Estimates for ideal, clean interfaces

Crystal  Method  Remark  Result
Zr(0001)/Fe2P-structured Pd2Si(0001) stack  estimated r2SCAN+rVV10  this method has passed no lab check, and failed one on pairs that react  reversible work per unit area to separate the interface into two free surfaces 3.8 J/m2
Fd-3m Pd13Te3(111) on Im-3m Nb(111)  estimated r2SCAN+rVV10  -  work per unit area to separate the interface into two free surfaces 5.01 J/m2
Ag(001)/rutile-structured OsO2(110) stack  estimated r2SCAN+rVV10  this method has passed no lab check, and failed one on pairs that react  reversible work per unit area to separate the interface into two free surfaces 1.48 J/m2
R-3m NaYS2(10-14) on I4/mcm SrS2(100)  estimated r2SCAN+rVV10  -  work per unit area to separate the interface into two free surfaces 0.65 J/m2